Estimates from a network trained on simulations for real and hypothetical materials (not calculations):

Calculations on Ba3InP3 (space group P21/c) with ML-r2SCAN meta-GGA yield a bulk elastic modulus of 37.7 GPa.